Surrogate-model predictions

## calcium(001)/ε-TaN-structured tantalum nitride (11−20) interface
surrogate r2SCAN+rVV10 results
remark: this method has passed no lab check, and failed one on pairs that react
separation work: 2.2 J/m2

## fcc copper(110) grown on rhombohedral barium hexafluorostannate (11-20)
surrogate r2SCAN+rVV10 results
remark: this method failed a lab check: work of separation
ideal work of separation (W$_{sep}$): 0.5 J/m2

## Pnma ThS2(100) on Fm-3m PbSe(100)
surrogate r2SCAN+rVV10 results
ideal work of separation (W$_{sep}$): 0.3 J/m2

## hexagonal molybdenum disulfide (0001) grown on trigonal CaMg$_2$Sb$_2$(0001)
surrogate r2SCAN+rVV10 results
ideal work of separation (W$_{sep}$): 0.4 J/m2

## monoclinic hafnium tritelluride (001) grown on tetragonal BaHfN$_2$(001)
surrogate r2SCAN+rVV10 results
remark: this method failed a lab check: work of separation
ideal work of separation (W$_{sep}$): 0.8 J/m2

## cubic Mo$_3$Ge(100) grown on orthorhombic dinickel silicide (001)
surrogate r2SCAN+rVV10 results
ideal work of separation (W$_{sep}$): 4.6 J/m2

## hexagonal zirconium(0001) grown on monoclinic molybdenum dioxide (010)
surrogate r2SCAN+rVV10 results
ideal work of separation (W$_{sep}$): 4 J/m2

## monoclinic Pd$_5$B$_2$(100) grown on cubic SrTl(110)
surrogate r2SCAN+rVV10 results
ideal work of separation (W$_{sep}$): 2.4 J/m2

## orthorhombic V$_6$Si$_5$(010) grown on face-centered cubic aluminum(100)
surrogate r2SCAN+rVV10 results
ideal work of separation (W$_{sep}$): 3 J/m2

## P-4m2 AlInP2(100) [zincblende (110)] on I4/mmm Bi2O2Se(103)
surrogate r2SCAN+rVV10 results
ideal work of separation (W$_{sep}$): 1 J/m2

## body-centered cubic lithium(110) grown on A15 tungsten(110)
surrogate r2SCAN+rVV10 results
ideal work of separation (W$_{sep}$): 2.4 J/m2

## tetragonal Ta$_2$Ni(110) grown on orthorhombic Ru$_4$Si$_3$(010)
surrogate r2SCAN+rVV10 results
ideal work of separation (W$_{sep}$): 5.1 J/m2

## B1 neodymium monotelluride (100) grown on B2 NdCd(100)
surrogate r2SCAN+rVV10 results
ideal work of separation (W$_{sep}$): 1.5 J/m2

## R-3m Sb(01-15) on Pnnm FeAs2(010)
surrogate r2SCAN+rVV10 results
remark: this method failed a lab check: work of separation
ideal work of separation (W$_{sep}$): 0.8 J/m2

## orthorhombic BaCu$_2$S$_2$(001) grown on tetragonal InGaSb$_2$(100) [zincblende (110)]
surrogate r2SCAN+rVV10 results
ideal work of separation (W$_{sep}$): 0.8 J/m2

## cubic vanadium nitride (100) grown on orthorhombic magnesium orthosilicate (101)
surrogate r2SCAN+rVV10 results
remark: this method failed a lab check: work of separation
ideal work of separation (W$_{sep}$): 1.3 J/m2

## gold(001)/vanadium monoboride (101) interface
surrogate r2SCAN+rVV10 results
remark: this method has passed no lab check, and failed one on pairs that react
separation work: 2.9 J/m2

## platinum(111)/Al-terminated Ti$_2$AlC(0001) interface
surrogate r2SCAN+rVV10 results
remark: this method has passed no lab check, and failed one on pairs that react
separation work: 4.9 J/m2

## Pnnm PtGe2(110) on Fm-3m NaF(100)
surrogate r2SCAN+rVV10 results
remark: this method failed a lab check: work of separation
ideal work of separation (W$_{sep}$): 0.2 J/m2

## CrSi2-type tantalum digermanide (0001) grown on rhombohedral magnesium titanate (0001)
surrogate r2SCAN+rVV10 results
remark: this method failed a lab check: work of separation
ideal work of separation (W$_{sep}$): 1.3 J/m2

## Cu$_3$Au(111)/SrVO$_3$(110) interface
surrogate r2SCAN+rVV10 results
remark: this method has passed no lab check, and failed one on pairs that react
separation work: 1 J/m2

## Fm-3m VH2(110) on R-3c AlF3(10-14)
surrogate r2SCAN+rVV10 results
remark: this method failed a lab check: work of separation
ideal work of separation (W$_{sep}$): 0.8 J/m2

## rhombohedral nickel subsulfide (10-11) grown on tetragonal V$_8$N(100)
surrogate r2SCAN+rVV10 results
ideal work of separation (W$_{sep}$): 4.1 J/m2

## Cmcm ZrSi(001) on I4/mmm Sr4As2O(001)
surrogate r2SCAN+rVV10 results
remark: this method failed a lab check: work of separation
ideal work of separation (W$_{sep}$): 1.2 J/m2

## D8m pentatungsten trisilicide (101) grown on Cu3Au-type HfIr$_3$(111)
surrogate r2SCAN+rVV10 results
ideal work of separation (W$_{sep}$): 5 J/m2

## copper(001)/lanthanum gallate (010) interface
surrogate r2SCAN+rVV10 results
remark: this method failed a lab check: a work of adhesion's change between two substrates
separation work: 1.9 J/m2

## P-3m1 CaCd2P2(0001) on R3m Sb2TeSe2(0001)
surrogate r2SCAN+rVV10 results
ideal work of separation (W$_{sep}$): 0.6 J/m2

## CuPd(110) on YB-ended YB2(11−21) (aluminium diboride structure)
surrogate r2SCAN+rVV10 results
remark: this method has passed no lab check, and failed one on pairs that react
separation work: 3.6 J/m2

## P63/mmc Co(0001) on P42/nmc ZrO2(001)
surrogate r2SCAN+rVV10 results
remark: this method failed a lab check: work of separation
ideal work of separation (W$_{sep}$): 1.4 J/m2

## hexagonal AuSn(10-10) grown on NaCl-type terbium arsenide (100)
surrogate r2SCAN+rVV10 results
ideal work of separation (W$_{sep}$): 1 J/m2

## rhombohedral Bi$_4$Se$_3$(0001) grown on tetragonal Zr$_3$GeO$_8$(001)
surrogate r2SCAN+rVV10 results
remark: this method failed a lab check: work of separation
ideal work of separation (W$_{sep}$): 0.4 J/m2

## rhombohedral B$_{13}$C$_2$(0001) grown on tetragonal barium titanate (100)
surrogate r2SCAN+rVV10 results
remark: this method failed a lab check: work of separation
ideal work of separation (W$_{sep}$): 2.8 J/m2